Crystal  Space group  Method  Remark  Result
amorphous P43Zr52Ir5  -  ML-DFT (r2SCAN)  a learned potential made the glass  density 6.26 g/cm³
Zr₂Cr₄P₃C₃  C2/c, no. 15  ML-DFT (r2SCAN)  -  predicted band gap 0.00 eV
InAs(110) contacted by TiOs  -  ML-r2SCAN with HSE06 band edges  this method failed a lab check  electron barrier -0.56 eV
Bi₂MnSe₄ bilayer  -  ML-r2SCAN+rVV10  this method failed a lab check  work of separation 0.297 J/m²